# Learned estimates of DFT results (not calculations)

[ML-PBEsol+U] orthorhombic SnTa2Ca2C2O12 (Pmm2, No. 25) (remark: without LO-TO splitting): top optical phonon = 1518 cm⁻¹
[ML-r2SCAN] orthorhombic Rb2WO4 (rubidium tungstate) (Pnma, No. 62) (remark: without LO-TO splitting): top optical phonon = 952 cm⁻¹
[ML-r2SCAN] monoclinic Ti3La4O8S4 (C2/c, No. 15) (remark: without LO-TO splitting): top optical phonon = 838 cm⁻¹
[ML-r²SCAN+U] monoclinic As2AlVO6 (P2_1/c, No. 14) (remark: without LO-TO splitting): top optical phonon = 839 cm⁻¹
[ML-r²SCAN+rVV10] orthorhombic Zn6As3IF2 (Pna2_1, No. 33) (remark: without LO-TO splitting): top optical phonon = 377 cm⁻¹
[ML-r2SCAN] ZrCu2C2 (Immm) (remark: without LO-TO splitting): top optical phonon = 870 cm⁻¹
[ML-r2SCAN] WMoS8 (P1) (remark: without LO-TO splitting): top optical phonon = 540 cm⁻¹
[ML-r2SCAN] tetragonal TiO(NO3)2 (titanyl nitrate) (I-4, No. 82) (remark: without LO-TO splitting): top optical phonon = 1698 cm⁻¹